Machine-learning estimates, not calculations

{"compound": "tetragonal Ti5Te4(100) on a rhombohedral RbHoO2(10-14) substrate", "method": "ML-r2SCAN+rVV10", "remark": "this method failed a lab check: work of separation", "work of separation [J/m²]": 0.33}
{"compound": "monoclinic HfTe3(001) on a cubic TiN(100) substrate", "method": "ML-r2SCAN+rVV10", "work of separation [J/m²]": 1.17}
{"compound": "trigonal ZrS2(0001) on a palmierite-type Ba3P2O8(0001) substrate", "method": "ML-r2SCAN+rVV10", "work of separation [J/m²]": 0.26}
{"compound": "tetragonal Cu2ZnGeS4(001) on an orthorhombic AlGaN2(100) [wurtzite (11-20)] substrate", "method": "ML-r2SCAN+rVV10", "work of separation [J/m²]": 1.48}
{"compound": "CuAu(101) coating on V-terminated VB2(0001) (aluminium diboride type)", "method": "ML-r2SCAN+rVV10", "remark": "this method has passed no lab check, and failed one on pairs that react", "work of separation [J/m²]": 4.05}
{"compound": "Pa-3 PdAs2(110) on P-6m2 LiPd(10-10)", "method": "ML-r2SCAN+rVV10", "work of separation [J/m²]": 2.25}
{"compound": "trigonal TiS2(0001) on a rhombohedral B6As(0001) substrate", "method": "ML-r2SCAN+rVV10", "work of separation [J/m²]": 2.24}
{"compound": "orthorhombic Ag2BaSnS4(001) on a monoclinic Zn3Mo2O9(101) substrate", "method": "ML-r2SCAN+rVV10", "work of separation [J/m²]": 0.54}
{"compound": "defect chalcopyrite ZnIn2Te4(001) on a cubic BaZrO3(100) substrate", "method": "ML-r2SCAN+rVV10", "work of separation [J/m²]": 0.88}
{"compound": "P63/mmc NbSe2(0001) on I4122 CdAs2(100)", "method": "ML-r2SCAN+rVV10", "remark": "this method failed a lab check: work of separation", "work of separation [J/m²]": 0.68}
{"compound": "P63/mmc Mg(10-10) on Pm-3m VRh3(111)", "method": "ML-r2SCAN+rVV10", "work of separation [J/m²]": 3.14}
{"compound": "cubic FeNi3(111) on a trigonal PtSe2(0001) substrate", "method": "ML-r2SCAN+rVV10", "work of separation [J/m²]": 1.77}
{"compound": "P63/mmc Mg(10-10) on P-6m2 ZrTe(11-20)", "method": "ML-r2SCAN+rVV10", "work of separation [J/m²]": 1.17}
{"compound": "cubic GaP(100) on a rock-salt TmN(100) substrate", "method": "ML-r2SCAN+rVV10", "work of separation [J/m²]": 1.31}
{"compound": "Pm-3m VIr3(111) on Pm-3m YMg(100)", "method": "ML-r2SCAN+rVV10", "work of separation [J/m²]": 3.82}
{"compound": "cubic Nb3Sn(110) on a hexagonal Co(10-11) substrate", "method": "ML-r2SCAN+rVV10", "work of separation [J/m²]": 4.22}
{"compound": "Cu3Au-type PaIr3(111) on a tetragonal MoO2(101) substrate", "method": "ML-r2SCAN+rVV10", "work of separation [J/m²]": 3.09}
{"compound": "cubic Laves phase YPt2(110) on a cubic HfB12(100) substrate", "method": "ML-r2SCAN+rVV10", "work of separation [J/m²]": 3.57}
{"compound": "β′-TaRu(101) on an orthorhombic SnS(100) substrate", "method": "ML-r2SCAN+rVV10", "remark": "this method failed a lab check: work of separation", "work of separation [J/m²]": 1.99}
{"compound": "P63/mmc VP(10-10) on Pnma SnSe(100)", "method": "ML-r2SCAN+rVV10", "remark": "this method failed a lab check: work of separation", "work of separation [J/m²]": 0.45}
{"compound": "fcc Cu(111) on a cubic ZrB12(111) substrate", "method": "ML-r2SCAN+rVV10", "work of separation [J/m²]": 4.3}
{"compound": "monoclinic HfTe3(001) on a CrB-type NiB(111) substrate", "method": "ML-r2SCAN+rVV10", "work of separation [J/m²]": 0.75}
{"compound": "trigonal Zr5Te6(11-20) on a cubic Cs2PbCl6(110) substrate", "method": "ML-r2SCAN+rVV10", "remark": "this method failed a lab check: work of separation", "work of separation [J/m²]": 1.47}
{"compound": "α-Al(100) on an orthorhombic AuSn4(001) substrate", "method": "ML-r2SCAN+rVV10", "work of separation [J/m²]": 1.15}
{"compound": "β′-TaRu(101) on a β-Mo2N(001) substrate", "method": "ML-r2SCAN+rVV10", "work of separation [J/m²]": 4.52}
{"compound": "P42/nmc ZrO2(101) on C2/m AlNbO4(001)", "method": "ML-r2SCAN+rVV10", "work of separation [J/m²]": 1.99}
{"compound": "I4/m Zr5Te4(110) on Fm-3m Li3Sb(110)", "method": "ML-r2SCAN+rVV10", "remark": "this method failed a lab check: work of separation", "work of separation [J/m²]": 0.69}
{"compound": "hexagonal Pd2Ge(10-10) on a cubic Ir(110) substrate", "method": "ML-r2SCAN+rVV10", "work of separation [J/m²]": 4.06}
{"compound": "tetragonal Zr2Ni(101) on a hexagonal AlN(10-10) substrate", "method": "ML-r2SCAN+rVV10", "remark": "this method failed a lab check: work of separation", "work of separation [J/m²]": 3}
{"compound": "cubic MgAg(110) on a cubic KBr(110) substrate", "method": "ML-r2SCAN+rVV10", "remark": "this method failed a lab check: work of separation", "work of separation [J/m²]": 0.36}
{"compound": "α2-Ti3Al(10-10) on a hexagonal WC(10-11) substrate", "method": "ML-r2SCAN+rVV10", "work of separation [J/m²]": 4.92}
{"compound": "tetragonal TiAl3(001) on a tetragonal Cr5B3(101) substrate", "method": "ML-r2SCAN+rVV10", "work of separation [J/m²]": 4.98}